{"formula": "C₈Hf₇Ir₆Sc₉", "sg": "F-43m, #216", "xc": "ML-r²SCAN", "resistivity ρ at 300 K [uOhm cm]": 104}
{"formula": "Sc6Ti23PbC27", "sg": "I4/mcm", "xc": "ML-PBEsol + spin-orbit coupling", "resistivity ρ at 300 K [uOhm cm]": 33.5}